# A fitted model's guesses (not first-principles results)

O1 Sn1 [Pbcm] was studied in ML-HSE06, on the structure from r2SCAN+rVV10, where its ion-clamped dielectric constant from the HSE06 hybrid functional equals 6.21.
C22 Li16 N2 O14 [P-1] was studied in ML-r2SCAN+rVV10, where its hole effective mass equals 9.2 m_0.
SiAlScYON glass (15.1 at.% Si, 12.7 at.% Al, 9 at.% Sc, 4.1 at.% Y, 39.6 at.% O and 19.5 at.% N) was studied in an ML model of a learned potential, where its volumetric mass density equals 3.33 g/cc.
ZnS0.3125Se0.6875/Hg0.375Mg0.625S0.625Se0.375 on Zn0.875Cd0.125Se(001) was studied in ML-HSE06+SOC (remark: this method failed a lab check), where its conduction-band edge of the second layer above that of the first layer equals -0.71 eV.
Within ML-PBEsol, Cu6 Fe1 Pd1 [P4122] is found to have an enthalpy of formation of 0.03 eV/atom.
Within an ML model of a dielectric-dependent hybrid+SOC, the β-Ga2O3/β-Al1.25In0.5Ga0.25O3 interface, pseudomorphic on β-Al0.75Ga1.25O3(001) (remark: this method failed a lab check) is found to have a valence-band edge of the first layer above that of the second layer of 0.02 eV.
Within ML-r2SCAN+rVV10 with HSE06 band edges, the potassium fluoride (100)/Sr2SnS4(010) heterointerface is found to have a valence-band edge of the film above that of the substrate of -3.37 eV.
Within ML-r2SCAN+rVV10, K2 Pt1 Si1 Te4(110) [I4/mcm] is found to have an ionization potential of 3.32 eV.
Cr1 La1 Si3 [P63/mmc] was studied in ML-PBEsol, where its estimated bandgap energy equals 0.00 eV.
Within ML-r2SCAN+rVV10, a film of gold(100) on Y3TaO7(010) (remark: this method failed a lab check) is found to have an ideal work of separation of 0.81 J/m².
The (01-12) surface of Ca3GeN3 [R-3] (from the bulk band edges) was studied in ML-HSE06, where its ionization potential equals 3.31 eV.
Within ML-HSE06, F incorporated on the O sublattice (F_{O}) in Ag2 As1 Cu1 O4 [P1] (remark: further charges may be stable) is found to have an ε(-/0) − E_v of 0.80 eV.
Within ML-r²SCAN, MgGa2GeP4 [P-1] is found to have a rigidity modulus of 43.2 GPa.
the lead fluorobromide (001)/Si3Ge(112) [diamond structure (110)] heterointerface was studied in ML-r2SCAN+rVV10 with HSE06 band edges, where its valence-band edge of the film above that of the substrate equals -2.41 eV.
Within ML-r2SCAN+rVV10, cubic perovskite-structured SrVO3(110) with a ruthenium aluminide (110) overlayer (remark: this method failed a lab check) is found to have an ideal work of separation of 1.59 J/m².
Within ML-HSE06, Cs2YBr5 [Cmcm] is found to have an estimated bandgap energy of 5.12 eV.
O25 W8 [P1] was studied in ML-r²SCAN, where its hole effective mass equals 5.2 m_0.
Within ML-r²SCAN, YbNiGe [Pnma] is found to have an estimated bandgap energy of 0.00 eV.
the strontium fluoride (110)/BaCu4S3(011) heterointerface was studied in ML-r2SCAN+rVV10 with HSE06 band edges, where its valence-band edge of the film above that of the substrate equals -5.28 eV.
Within ML-r2SCAN+rVV10, one zinc and one iron atom with their lattice sites swapped in Cr8 Fe1 Se16 Zn3 [R3m] (charge: 0) is found to have a formation energy of a pair of neighbouring anti-site defects of 0.10 eV.
Se-Ge-Si glass (10 at.% Ge and 6 at.% Si, balance Se) was studied in ML-r2SCAN+D3 (remark: a learned potential made the glass), where its per-atom formation energy equals -0.08 eV/atom.
Within ML-r2SCAN+rVV10, TlW2O6F [C2] (remark: without LO-TO splitting) is found to have a highest Γ-point phonon frequency of 1022 1/cm.
Within an ML model of the study of a defect (r2SCAN+rVV10, against HSE06's band edges), Se incorporated on the S sublattice (Se_{S}) in Ag2 S3 [Fdd2] (remark: further charges may be stable) is found to have a defect formation energy (DFE) with E_F at the center of the band gap, under defect-favoring growth conditions of -0.08 eV.
The (01-11) surface of SrMn2Sb2 [P-3m1] was studied in ML-r²SCAN, where its ionization potential equals 3.91 eV.